* ordered Ga0.75Al0.25N (Pm, No. 6), Mg-on-Al substitution: an ML model of the study of a defect (r²SCAN, against HSE06's band edges, with one trapped carrier's self-interaction removed) (remark: further charges may be stable) defect formation energy E_f (EF at midgap, most favorable chemical potentials) 0.70 eV
* BaIn2O4 (P2_1/m, No. 11), C-on-O substitution, in the growth that favours it most: ML-r²SCAN with HSE06 band edges (remark: further charges may be stable) formation energy with the Fermi level at midgap 4.41 eV